Properties predicted by machine learning for materials that may not exist:

ML-r2SCAN+rVV10 with HSE06 band edges run on Pnma SrCaGe(100) on P-31m SrSb2O6(10-11) finished: valence band step from the substrate to the film = 4.5 eV
ML-RPBE run on CrCoPt6 in Fm-3m, (110) surface finished: N adsorption energy (RPBE) = 0.0 eV
ML-HSE06 run on La₂CoRuSe₆ in No. 14 finished: estimated bandgap energy = 0.4 eV
ML-r2SCAN+rVV10 run on a-Nb₀.₇₅Y₀.₂₅O₁.₄₂₁N₀.₅₅₃ (remark: a learned potential made the glass) finished: formation energy relative to the pure elements = -2.6 eV atom⁻¹